Machine-learning estimates, not calculations

With ML-r2SCAN+rVV10, we obtain for the cubic PbSe(110)/orthorhombic ZnCl₂(010) interface a separation work of 0.6 J m⁻².
With ML-r2SCAN+rVV10, we obtain for Fm-3m Th(100) on Pnma CaMnO3(010) (remark: this method failed a lab check: work of separation) a separation work of 4.3 J m⁻².
Calculations on ZnTiO₃(101̄4) covered by Pb(001) with ML-r2SCAN+rVV10 (remark: this method failed a lab check: a work of adhesion's change between two substrates) yield an ideal work of separation (W_sep) of 0.5 J m⁻².
Calculations on Pm-3m LuPd(100) on Pbcn W2C(010) with ML-r2SCAN+rVV10 yield a separation work of 4.6 J m⁻².